Output of a DFT surrogate for materials that may not exist.

With ML-r2SCAN+U, we obtain for MnCd3O3F5 [C2/m] an effective mass of a hole (m*h) of 5.0 m0.
Calculations on non-crystalline Nb0.97Si0.03O2.48 with ML-r2SCAN with HSE06's shift (remark: a learned potential made the glass; this method failed a lab check) yield an estimated Tauc optical gap of 4.14 eV.
With ML-r2SCAN+rVV10, we obtain for cubic Laves phase MgCu2(111) deposited on half-Heusler niobium iron antimonide (100), coincidence cell 2 (remark: this method failed a lab check) an ideal work of separation (W_sep) of 2.75 J m-2.
With ML-RPBE, we obtain for the (001) surface of CaIn35Al35Se [Pm] a ΔE_ads(OH) at the RPBE level of -0.47 eV.
Calculations on the rhodium(111)–MoSi-terminated trimolybdenum silicide (001) (A15 structure) interface with ML-r2SCAN+rVV10 (remark: this method failed a lab check) yield a separation work of 4.83 J m-2.
Calculations on the point defect I_Se in NaLaPrAgSe4 [P21/c] with ML-HSE06 (remark: further charges may be stable; 4f levels left out) yield an E(+/0) - E_VBM of 2.01 eV.
With ML-r2SCAN, we obtain for CaIrAsO6 [P-31c] (evaluated at temperature T = 300 K) an isotopically pure lattice thermal conductivity of 9.1 W/m·K.
With ML-r2SCAN, we obtain for Ba2Pd6InAl [C2/m] a plasma energy ħω_p of 2.97 eV.
Calculations on SrHgSe2 [P-4m2] with ML-HSE06 yield an estimated band gap of 1.13 eV.
Calculations on Ba2NiPd [R3m] with ML-r2SCAN+rVV10 yield a plasma energy ħω_p of 2.01 eV.
Calculations on non-crystalline Se0.54Ge0.23Te0.2Sb0.03 with ML-r2SCAN with HSE06's shift (remark: a learned potential made the glass; this method failed a lab check) yield an estimated Tauc optical gap of 1.27 eV.
With ML-r2SCAN, we obtain for the (11-20) face of NiNb3O6 [R-3] an E_vac − E_VBM of 4.51 eV.